Estimates from a network trained on simulations for real and hypothetical materials (not calculations)

compound	space group	theory	Pugh's ratio B/G
C3H4F3OTlS3	P-1	ML-r2SCAN+rVV10	2.1
MgGaCu4Zn2	P4/mmm	ML-r2SCAN meta-GGA	2.6
Ca2PdPt3Sn4	P-4m2, no. 115	ML-r2SCAN meta-GGA	5.6
Bi4AgTe2Se	P2/m, no. 10	ML-r2SCAN+rVV10	3.7
rubidium fluoride (RbF)	Fm-3m, no. 225	ML-r2SCAN meta-GGA	2.2
PbV2S6	C2/m, no. 12	ML-r2SCAN meta-GGA	1.8
TiAgB4	Cmmm, no. 65	ML-r2SCAN meta-GGA	1.6
Ti2B2C	Cmcm	ML-r2SCAN meta-GGA	1.19
Pt3GeBi2	Imm2, no. 44	ML-r2SCAN meta-GGA	4.4
Nb5CuSn4	P4/mmm, no. 123	ML-r2SCAN+rVV10	2.2
Sr4AlGaCo3As8Ir3	P4/mmm, no. 123	ML-r2SCAN meta-GGA	2.1
AsPdAu2	Pmmn, no. 59	ML-r2SCAN meta-GGA	6.0
Hf6Mg2N	P-3m1, no. 164	ML-r2SCAN meta-GGA	1.9
NiGa2TcO6	R3, no. 146	ML-r2SCAN+U	2.5
Cu2CoTl	P63/mmc	ML-r2SCAN meta-GGA	3.5
La2MgOsO6	R-3	ML-r2SCAN+U	2.4
ZrVRu2	P4/mmm	ML-r2SCAN meta-GGA	2.6
Sr6BiGa(BO3)6	R-3, no. 148	ML-r2SCAN meta-GGA	2.0
NiGe3	Im-3, no. 204	ML-r2SCAN meta-GGA	2.1
Rh2MnSb	Fm-3m, no. 225	ML-r2SCAN meta-GGA	4.5
Zn8Ge4Si4AsP15	P1	ML-r2SCAN+rVV10	1.6
SrAlLa3	Cmcm, no. 63	ML-r2SCAN meta-GGA	1.7
Hf14Al2GePb2C4	P-6m2, no. 187	ML-r2SCAN meta-GGA	1.7
Y3Pt3Pd2Sn	Amm2	ML-r2SCAN meta-GGA	3.4
Ni6RhZn	Fm-3m	ML-r2SCAN meta-GGA	2.2
ScCo2Ga	Fm-3m	ML-r2SCAN meta-GGA	1.5
Mg2Pt3Al	Fmmm, no. 69	ML-r2SCAN meta-GGA	2.3
HfPtAs4	I4/mcm, no. 140	ML-r2SCAN meta-GGA	2.5
Y2FeGaO6	P31m	ML-r2SCAN meta-GGA	2.3
URuSi	P-62m, no. 189	ML-r2SCAN meta-GGA	2.3
Ba2CaZr3CdO10	Imm2, no. 44	ML-r2SCAN meta-GGA	1.9
BaPdAg2	P4/mmm, no. 123	ML-r2SCAN meta-GGA	2.8